## tetragonal Ag2PbF6 (P4_2/mnm)
ML-r2SCAN results
effective mass of holes in the a–b plane: 5.4 m₀